Estimated by a model fitted to DFT

According to surrogate HSE06, N on O's site next to interstitial Li in HfZrO4 (Pc) (an ordered alloy) has a pair binding energy (N_O(+1) + Li_i(+1) → N_O–Li_i(+2)) of 0.06 eV.
According to surrogate HSE06, a complex of substitutional As on the Si site and Se substituting for O at nearest-neighbour separation in quartz (SiO2) (P3221) (remark: shallow levels aren't counted) has a +1/-1 charge-state transition energy above the VBM of 4.32 eV.
At the ML-HSE06 level, the F_N-N_i complex in wurtzite GaN (P63mc) shows a fixed-charge binding energy (q = -1) of 2.24 eV.
According to ML-estimated HSE06, Ni at an interstitial site next to a single N atom replacing O in α-Al2O3 (R-3c) (remark: shallow levels aren't counted) has a ε(+1/0) above the valence band maximum of 3.6 eV.
According to estimated r2SCAN, Mn atom at an interstitial site [+4] in HfSiO4 (zircon-type) has an activation energy for migration of 0.84 eV.
At the surrogate HSE06 level, migration of interstitial Nb in In2O3 (Ia-3) (bixbyite, charge +3) shows a migration barrier of 1.69 eV.
According to estimated DFT-HSE06, a pair made of an interstitial vanadium atom and an interstitial Co atom in diamond cubic Si has an E<sub>bind</sub> (> 0 is attractive) for Co<sub>i</sub><sup>×</sup> + vanadium<sub>i</sub><sup>×</sup> → (Co<sub>i</sub>–vanadium<sub>i</sub>)<sup>×</sup> of 0.93 eV.
At the ML-HSE06 level, F on O's site next to interstitial Na in monoclinic HfO2 (remark: shallow levels aren't counted) shows a CBM-referenced depth of ε(+2/0) of 0.61 eV.
At the ML-estimated HSE06 level, the Nb_Zn substitutional defect directly beside a single Zn interstitial in ZnTe (F-43m) shows a binding energy (attraction positive) for Nb_Zn(0) + Zn_i(0) → Nb_Zn–Zn_i(0) of 0.65 eV.
At the ML-predicted HSE06 level, the La interstitial in the +3 charge state in GeO2 (P42/mnm) (rutile) shows a hopping barrier for long-range diffusion of 1.86 eV.
According to ML-estimated HSE06, vanadium incorporated on the carbon sublattice next to a chromium interstitial in 4H-SiC (remark: shallow levels aren't counted) has a (+/0) charge transition level above the VBM of 2.26 eV.
At the ML-HSE06 level, interstitially diffusing Ba, q = +2 in wurtzite BeO shows a diffusion barrier of 2 eV.
At the surrogate HSE06 level, the first-neighbour pair formed by an interstitial F atom and a single W atom replacing B in cubic BAs shows a complex binding energy with E_F at the valence band's top of 0.95 eV.
According to estimated r2SCAN, Fe_i(+3) in diamond has a long-range migration barrier of 1.97 eV.
According to surrogate HSE06, Ni at an interstitial site and the Ti_Ga substitutional defect side by side in β-Ga2O3 (remark: shallow levels aren't counted) has a location of ε(+1/0) above the valence band edge of 3.5 eV.
At the ML-HSE06 level, substitutional Mg on the Zr site directly beside substitutional Nb on the Zr site in baddeleyite (ZrO2) (remark: shallow levels aren't counted) shows a transition level above valence band (-2/-3) of 4.84 eV.